Approximate values from a learned model for materials that may not exist.

cubic GaBa<sub>2</sub>SbO<sub>6</sub> [Fm-3m] was studied in ML-DFT (r2SCAN), where its hole effective mass m<sub>h</sub>* equals 2.19 m₀.